Estimates for ideal, clean interfaces

film of NbGa$_{3}$(101) (I4/mmm) on WC(11$\bar{2}$0) (P$\bar{6}$m2) by ML-r2SCAN+rVV10 => work of separation 3.75 J/m²
P4/nmm LaOCl(001) on R-3m TlErS2(0001) by ML-r2SCAN+rVV10 => work of separation 0.18 J/m²
film of SrTl(110) (Pm$\bar{3}$m) on InSe(0001) (P$\bar{6}$m2) by ML-r2SCAN+rVV10 (remark: this method failed a lab check: work of separation) => work of separation 0.66 J/m²
film of MnPt(110) (P4/mmm) on Cu$_{6}$Sn$_{5}$(100) (C2/c) by ML-r2SCAN+rVV10 => work of separation 2.48 J/m²
film of VIr$_{3}$(111) (Pm$\bar{3}$m) on Pd(100) (Fm$\bar{3}$m) by ML-r2SCAN+rVV10 => work of separation 4.44 J/m²
Fm-3m Fe3Si(100) on Fm-3m Co2MnGa(110) by ML-r2SCAN+rVV10 => work of separation 4.53 J/m²
film of LaGa$_{2}$(10$\bar{1}$1) (P6/mmm) on Mg(0001) (P6$_{3}$/mmc) by ML-r2SCAN+rVV10 => work of separation 1.48 J/m²
film of Li$_{2}$S(111) (Fm$\bar{3}$m) on Bi$_{2}$Te$_{3}$(0001) (R$\bar{3}$m) by ML-r2SCAN+rVV10 => work of separation 0.31 J/m²
film of TiB$_{2}$(0001) (P6/mmm) on Cu$_{2}$O(111) (Pn$\bar{3}$m) by ML-r2SCAN+rVV10 (remark: this method failed a lab check: work of separation) => work of separation 4.01 J/m²
film of Cs$_{2}$SnCl$_{6}$(110) (Fm$\bar{3}$m) on RbI(110) (Fm$\bar{3}$m) by ML-r2SCAN+rVV10 => work of separation 0.27 J/m²
F-43m ZnSe(111)A on F-43m GaP(111)A by ML-r2SCAN+rVV10 => work of separation 1.03 J/m²
film of BaMg$_{2}$P$_{2}$(0001) (P$\bar{3}$m1) on Cs$_{2}$SnCl$_{6}$(111) (Fm$\bar{3}$m) by ML-r2SCAN+rVV10 => work of separation 0.52 J/m²
film of Ti$_{2}$N(110) (P4$_{2}$/mnm) on AlN(11$\bar{2}$0) (P6$_{3}$mc) by ML-r2SCAN+rVV10 (remark: this method failed a lab check: work of separation) => work of separation 2.59 J/m²
P4/mmm BaNb7O9(001) on P41212 Ti5Si4(001) by ML-r2SCAN+rVV10 => work of separation 1.92 J/m²
film of SrMg(100) (Pm$\bar{3}$m) on Cr$_{3}$C$_{2}$(001) (Pnma) by ML-r2SCAN+rVV10 => work of separation 2.34 J/m²
film of Pt$_{3}$Ge(112) (I4/mcm) on Cr$_{5}$B$_{3}$(001) (I4/mcm) by ML-r2SCAN+rVV10 => work of separation 4.75 J/m²